# ML estimates for possibly hypothetical materials

ML-r2SCAN, quasi-harmonic to first order run on Gd2MnCl (space group P63/mmc) finished: mean linear thermal expansion coefficient at 300 K from r2SCAN = 16.6 ppm/°C
ML-r2SCAN+rVV10 run on YPSe4 (space group C2/m) (remark: without LO-TO splitting) finished: maximum zone-center phonon frequency (no LO-TO splitting) = 458 cm⁻¹
ML-DFT (r2SCAN) run on HfGe in contact with β-Ga2O3 (100) finished: interface energy = -2.60 J/m²
ML-r2SCAN+D3 run on a-As26Ge14Se5Te55 (remark: a learned potential made the glass) finished: estimated E_gap (excl. tail states) = 1.05 eV
ML-r2SCAN+rVV10 run on amorphous Fe49P51 at 2.778 g/cm³ (remark: a learned potential made the glass) finished: formation energy per atom (E_form) = -0.11 eV per atom
ML-PBEsol + spin-orbit coupling run on La3HfGaCu4Rh3 (space group P3m1) finished: intrinsic resistivity at 300 K = 64 micro-ohm cm
an ML model of the study of adsorption in HSE06 (starting from r2SCAN's structures) run on Ba3Pd4Cu4 (space group I-43m), (110) surface finished: O adsorption energy (HSE06) = -0.72 eV
ML-DFT (r2SCAN) run on LiTaSiO5 (space group P-1) finished: isotopically pure average lattice thermal conductivity at 300 K (r2SCAN, BTE) = 4.4 W/m·K
ML-r2SCAN with HSE06 band edges run on NiSi in contact with c-BN (001) (remark: this method failed a lab check) finished: φ_Bn = 3.03 eV
an ML model of a learned potential run on amorphous Si88Ta9Al3 oxynitride with 10% N finished: specific mass = 2.79 g/cm^3
ML-r2SCAN+rVV10 run on Li4Ac3LaSe8 (space group Imma), T/K = 300 finished: κ_lat without phonon-isotope scattering = 1.22 W/m·K
ML-DFT (r2SCAN) run on Ba2CaScTlP2S10 (space group P-1) finished: high-frequency dielectric constant ε_∞ (r2SCAN) = 5.00
ML-r2SCAN+rVV10 run on ZnSnSe3 (space group C2221) finished: heat of formation = -0.55 eV per atom
ML-DFT (r2SCAN) run on Zr10OF10 (space group P1) finished: bulk modulus B = 87 GPa
ML-r2SCAN+rVV10 run on monolayer h-BN on Bi(01-12) finished: ideal work of separation (unrelaxed) = 0.27 J/m²
ML-r2SCAN+rVV10 with HSE06 band edges run on PbI2 monolayer supported on TiS2 (remark: this method failed a lab check) finished: φ_Bn = 1.69 eV